# Learned estimates of DFT results for real and hypothetical materials (not simulated directly)

We ran ML-r²SCAN+rVV10 with HSE06 band edges on P6222 CrSi2(10-10) on top of Cmce KO(110) and found that its valence band offset Ev(film) − Ev(substrate) is 2.25 eV.
We ran ML-r²SCAN on the La–In exchange defect in tetragonal LaSc2In3 in P4/mmm, #123 (charge: 0) and found that its formation energy of a pair of neighbouring anti-site defects is 1.36 eV.
We ran an ML model of a dielectric-dependent hybrid + SOC on the CaZr0.75Sn0.25O3–KTaO3 heterointerface, pseudomorphic on Ba0.5Sr0.5TiO3(001) (remark: this method failed a lab check) and found that its valence band offset Ev(first layer) − Ev(second layer) is -0.29 eV.
When a (10-1)-oriented surface of monoclinic TiSnSe4 in P2/m, #10 is calculated with ML-r²SCAN+rVV10, the E_surf is 0.27 J m⁻².
We ran ML-r²SCAN on a (100)-oriented surface of tetragonal AgAlSe2 in I-42d, #122 and found that its ionisation energy is 5.91 eV.
We ran ML-r²SCAN on a (101)-oriented surface of monoclinic Ba3CoH4N9 in Cc, #9 and found that its ionisation energy is 3.48 eV.
We ran ML-r²SCAN+rVV10 on tetragonal Ag2ZnGeTe4 in I-4, #82 and found that its effective mass of a hole (m*h) is 0.41 mₑ.
When amorphous HfSiO4 covered by Hf3Ru, with 7 interfacial O atoms per nm² is calculated with ML-r²SCAN (remark: a learned potential made the glass), the unrelaxed W_sep is 2.41 J m⁻².
When the La_i defect in orthorhombic Cs2PdTe2 in Immm, #71 is calculated with an ML model of the study of a defect (r²SCAN+rVV10, against HSE06's band edges, with one trapped carrier's self-interaction removed) (remark: further charges may be stable), the defect formation enthalpy at mid-gap EF under the growth conditions most favourable to the defect is 3.01 eV.
We ran ML-r²SCAN on tantalum-iron glass (69 at.% Ta and 31 at.% Fe) (remark: a learned potential made the glass) and found that its density is 14.85 g cm⁻³.
When monoclinic CoNb2O6 in C2/m, #12 is calculated with ML-HSE, the optical dielectric constant is 4.78.
We ran ML-r²SCAN on monoclinic AcZnSbO5 in Cm, #8 and found that its effective mass of a hole (m*h) is 2.15 mₑ.
When HfZnSi in Pnma is calculated with ML-r²SCAN, the electron-phonon resistivity at 300 K is 24.9 μΩ·cm.
We ran ML-r²SCAN on orthorhombic ZrPtGa2 in Cmcm, #63 and found that its bulk modulus K is 155 GPa.
We ran ML-r²SCAN+rVV10 with HSE06 band edges on Na(110) on Y2SiO5(001) (X2 oxyorthosilicate structure) and found that its Schottky barrier height for electrons is 1.93 eV.
When amorphous Ge-Zn-W-In-O (cation ratio Ge:Zn:W:In = 39:37:19:5) is calculated with ML-r²SCAN+rVV10 (remark: a learned potential made the glass), the density is 5.32 g cm⁻³.